Calculated results with some random noise added

approximate HSE06 predicts that a H–vacancy defect pair (H_{i}–V_{S}) in cubic zinc sulphide has an association energy for V_{S} (q = 0) + H_{i} (q = -1) ⇌ (V_{S}–H_{i}) (q = -1) (energy released on pairing) of 1.55 eV.